Estimates for ideal, clean interfaces

Pm-3m HfRu(100) on I4/mmm In(110)
functional: ML-predicted r²SCAN+rVV10
interface separation energy: 3.68 J/m²